# Surrogate-model predictions for real and hypothetical materials (not calculations)

Task: estimate the ML-r2SCAN+rVV10 result for a (302) slab of O4Rh2Sr in #62.
Answer: surface energy 1.96 J/m2

Q: What does ML-r2SCAN on a learned potential's paths give for diffusion of interstitial Cu in CuLuSe2 in #122 (ion charge: 1, path: the easiest)?
A: The migration barrier is 0.09 eV.

Task: estimate the ML-r2SCAN with HSE06 band edges result for Er2Pt/4H-SiC (0001) (remark: this method failed a lab check; 4f levels left out).
Answer: electron barrier 1.26 eV

Task: estimate the ML-r2SCAN with HSE06 band edges result for Sb on the Sc site (SbSc) in O4SbSc in #13 (remark: further charges may be stable).
Answer: transition level above valence band (+1/0) 3.31 eV